Approximate values from a learned model

Calculations on C4H7ClF2Na2O4S (Imma) with ML-r2SCAN+rVV10 yield a lattice vibrational free energy at 100 K of 166.8 meV/atom.
Calculations on BiGaCr2Se6 (bismuth gallium chromium selenide) (I4/m) with ML-r²SCAN yield a lattice vibrational free energy at 100 K of 23.1 meV/atom.
With ML-r2SCAN+rVV10, we obtain for BiBr2Cl (P-31m) a lattice vibrational free energy at 100 K of 7.5 meV/atom.
Calculations on Co9In3O2 (cobalt indium oxide) (C2/m) with ML-r²SCAN yield a lattice vibrational free energy at 100 K of 35.1 meV/atom.